Properties predicted by machine learning for materials that may not exist:

Within ML-DFT (r2SCAN), amorphous Ge30Sb9Se61 (remark: a learned potential made the glass) is found to have a static dielectric constant of 13.
a film of largely disordered Sn<sub>3</sub>Zn on HfO<sub>2</sub> was studied in ML-DFT (r2SCAN) (remark: a learned potential made the glass; this method failed a lab check), where its effective work function equals 4.2 eV.
Within ML-DFT (r2SCAN), rhombohedral Cd<sub>6</sub>ZrTeO<sub>6</sub>F<sub>10</sub> (R-3, no. 148) (remark: without LO-TO splitting) is found to have a highest zone-center phonon of 730 cm⁻¹.
Within ML-DFT (r2SCAN), a neutral missing tantalum atom (v<sub>Ta</sub>) in CrB-type tantalum monoboride (Ta-rich) is found to have a formation energy of 4.6 eV.
Within ML-DFT-PBEsol, rhombohedral ordered Y<sub>2</sub>AgIn<sub>0.5</sub>Al<sub>0.5</sub> (R-3m, no. 166) is found to have a phonon-limited resistivity at 300 K of 52 μΩ cm.
the monoclinic Y<sub>12</sub>SiGe<sub>6</sub>(110) surface (C2/c, no. 15) was studied in an ML model of the study of adsorption in HSE06 (starting from r2SCAN's structures), where its adsorption energy of CO by HSE06 equals -2.7 eV.
monoclinic Bi<sub>2</sub>CaSiO<sub>6</sub> (Cc, no. 9) was studied in ML-DFT (r2SCAN), where its formation energy equals -2.3 eV per atom.
Within ML-hybrid DFT (HSE06), melt-quenched amorphous Ge<sub>16</sub>Si<sub>10</sub>Pd<sub>45</sub>S<sub>29</sub> (remark: a learned potential made the glass) is found to have an estimated gap without tail states of 2.6 eV.